# Output of a DFT surrogate

[ML-DFT-r2SCAN] Zr [P6_3/mmc, No. 194], dilute limit of Sn doping: solution energy relative to the elemental solute = -1.29 eV
[ML-DFT-r2SCAN] Mo, dilute limit of Ga doping: solution energy relative to the elemental solute = -0.22 eV